Surrogate-model predictions

Calculations on Li on Al's site next to interstitial Li in alpha-Al2O3 (R-3c) with surrogate HSE06 yield a binding energy for all-neutral constituents of 7.98 eV. With ML-predicted HSE06, we obtain for a lithium atom at an interstitial site beside an arsenic vacancy in zinc-blende GaAs a complex binding energy for total charge 0 of 0.77 eV.